At room temperature, C3P8 has an ML-estimated C44 of 14.6 gigapascals. Li3GaH6 exhibits an ML-estimated bulk modulus of 25.8 GPa. Just to confirm, the room-temperature ML-estimated Debye temperature Θ_D of LaNi9Ge4 is 400 kelvin. Keep in mind that the ML-estimated highest phonon frequency of GdCr3Si9 is 459 cm⁻¹. Q: What is the ML-estimated Debye temperature θ_D of Hf2CuN3 (P-4m2)?
A: 350 K. Chapter 3 focuses on Cs3Ga3Te6Rh4S6, with an ML-estimated thermal conductivity k of 1.78 W m⁻¹ K⁻¹. Chapter 3 focuses on CeCd3As3, with an ML-estimated volume per atom of 25.4 Å³. The room-temperature ML-estimated static dielectric constant for LiBaPO4 (lithium barium orthophosphate) (R-3) is approximately 7.9.